Calculated results with some random noise added

approximate HSE06 predicts that the C-vacancy pair (C<sub>O</sub>–V<sub>O</sub>) in monoclinic HfO<sub>2</sub> (#14) (remark: C_O–v_O(+6) may not be converged) has an E<sub>bind</sub> ((C<sub>O</sub>–V<sub>O</sub>)<sup>••••••</sup> formed from C<sub>O</sub><sup>••••</sup> + V<sub>O</sub><sup>••</sup>, energy cost of separating the pair) of -0.87 eV.
approximate HSE06 gives the S-H pair (S<sub>C</sub>–H<sub>i</sub>) in 4H-SiC (#186) an E<sub>bind</sub> (neutral defects, energy cost of separating the pair) of 2.97 eV.